Machine-learning estimates, not calculations

formula  space group  case  theory  migration barrier [eV]
Ga2O3  C2/m  He migration by the interstitial mechanism, β-phase, charge 0  ML-predicted HSE06 hybrid DFT  0.56
nickel disilicide  Fm-3m  migration of the As_Ni–V_Ni pair, fluorite-type  ML-r2SCAN meta-GGA  3.16